# Estimates from a network trained on simulations for real and hypothetical materials

Task: estimate the ML-r2SCAN+rVV10 with HSE06 band edges result for a tetragonal LuPO4 (110)/cubic AlSb (110) junction.
Answer: hole barrier from LuPO4 into AlSb -4.76 eV

Task: estimate the ML-r²SCAN result for Co1 In3 Ni3 Sb2 (F-43m, No. 216).
Answer: plasma frequency 3.80 eV